Q: What does ML-r2SCAN meta-GGA give for Sr9Ca3Mg8Ni7Pd21 (#166)?
A: The plasma frequency is 2.49 eV.

Task: estimate the ML-r2SCAN meta-GGA result for ZrHf5Ga4 (#123).
Answer: plasma frequency 3.90 eV

Task: estimate the ML-r2SCAN meta-GGA result for Y2PtIr4Ge3 (P2/c).
Answer: plasma frequency 2.86 eV

Q: What does ML-r2SCAN meta-GGA give for Y3Zr18Ni9C2N3 (#11)?
A: The plasma frequency is 1.71 eV.

Task: estimate the ML-r2SCAN meta-GGA result for TiFe3Al (#2).
Answer: plasma frequency 2.87 eV

Q: What does ML-r2SCAN meta-GGA give for Lu8CoIn3 (#186)?
A: The plasma frequency is 0.90 eV.

Task: estimate the ML-r2SCAN meta-GGA result for La3Mo4P4 (#71).
Answer: plasma frequency 2.65 eV

Q: What does ML-r2SCAN+rVV10 give for LiCaSb2Te4F2 (P4/nmm)?
A: The plasma frequency is 4.59 eV.

Q: What does ML-r2SCAN+rVV10 give for Mn2NbS3 (#11)?
A: The plasma frequency is 1.18 eV.

Task: estimate the ML-r2SCAN+rVV10 result for NdTe3 (Cmcm).
Answer: plasma frequency 5.91 eV

Q: What does ML-r2SCAN+rVV10 give for TlIn3Sn4Ru (Amm2)?
A: The plasma frequency is 3.81 eV.

Task: estimate the ML-r2SCAN meta-GGA result for La3Zr14In6Ga6Ag6 (#85).
Answer: plasma frequency 1.81 eV